# Surrogate-model predictions

1. RbCd2Cl5 (Cmcm): ML-r²SCAN + spin-orbit coupling conduction spin splitting 0.0 meV
2. triclinic InTi3Sb2(PO4)6 (P1): ML-r²SCAN+U minimum lattice thermal conductivity 1.17 W/(m K)
3. monoclinic AgSbTe2MoSe2 (P2_1/c): ML-r²SCAN+rVV10 volume 25.6 Å³/atom
4. tetragonal Nb6AlCrSb7 (I4/m): ML-r2SCAN elastic constant (C13) 60 GPa
5. orthorhombic AlTeAt (Pnma), Cu atom occupying an Al lattice site (CuAl): ML-r²SCAN+rVV10, against HSE06's band edges defect's deepest level, from the nearer band edge 1.07 eV
6. tetragonal K2Pb(TeO4)2 (I-4m2): ML-r²SCAN+rVV10 distance to the next conduction band 1.51 eV
7. orthorhombic TbCo6Al6 (Immm): ML-r2SCAN elastic constant (C11) 279 GPa
8. rhombohedral NaAg2RhF6 (R-3): ML-r²SCAN + spin-orbit coupling conduction spin splitting coefficient α 0.0000 eV Å
9. tetragonal Sr12Sb6Ir2Pt (I-42d): ML-r2SCAN Young's modulus 55 GPa
10. AlP(110) on top of NaI(110), lattice match 2: ML-r²SCAN+rVV10 interface dipole 1.24 eV
11. tetragonal Ni9ZnSb2 (P4/mmm): ML-r2SCAN sunlight absorbed by an opaque piece 34.4 %
12. tetragonal LiRh2Si2 (P4/mbm): ML-r2SCAN states at Fermi level 0.218 per eV per atom
13. orthorhombic HfFeIrPt (Pmmm): ML-r2SCAN sunlight absorbed by an opaque piece 45.2 %
14. tetragonal HfFeO4 (I4_1/a): ML-r²SCAN+U electron mass (along c) 6.4 m_e
15. β-ZrNCl: ML-r²SCAN+rVV10 and r²SCAN total infrared intensity 3196 km/mol
16. rhombohedral HfS2 (R-3m), Ru atom occupying a Hf lattice site (RuHf): ML-HSE06 (remark: further charges may be stable) transition level below conduction band (0/-1) 0.73 eV